{"compound": "ScGaHfO5", "space_group": "Cc", "system": "As on Hf's site, in the growth that favours it most", "method": "ML-r²SCAN with HSE06 band edges", "remark": "further charges may be stable", "energy of defect formation with the Fermi level at the gap centre [eV]": 1.32}
{"compound": "Al6TeO12", "space_group": "R-3", "system": "Tc on Al's site, in the growth that favours it most", "method": "ML-r²SCAN with HSE06 band edges", "remark": "further charges may be stable", "energy of defect formation with the Fermi level at the gap centre [eV]": 1.35}